Estimated by a model fitted to DFT

Within estimated r2SCAN+rVV10, an Y2BiO2(001)/ZnAl2O4(100) stack (remark: this method failed a lab check: work of separation) is found to have a W_sep of 2.97 J/m².
P63/mmc Tc(10-11) on I23 Bi12GeO20(110) was studied in estimated r2SCAN+rVV10 (remark: this method failed a lab check: work of separation), where its W_sep equals 2.43 J/m².